Estimates, from a fitted model

Columns: ML-estimated bandgap [eV]; ML-estimated Debye temperature [K]
Li3AgSe2 2.66 268
Rb2Pd3OF12 2.15 210
Ga1.8Sb0.2I3 2.10 126
Nd2Sn3Mo9O36 3.16 330
Cd2In2S5 2.50 219
Zn₀.₉Mg₀.₁Se 2.77 271
Ba₃Se₄O₁₁ 4.73 256
Mn₁.₇Co₁.₃WO₆ 2.29 402
SrS0.9Se0.1 4.08 316
CeGaO₃ 2.53 484
GeNdRbS₄ 3.21 213
NaGaC₄N₄ 6.72 170
LiCdInSe₃ 2.42 202
InSb₂BrO₄ 2.56 277
EuCdSiSe4 2.42 200
AgZn₂Al₀.₂Sc₀.₈S₄ 2.58 281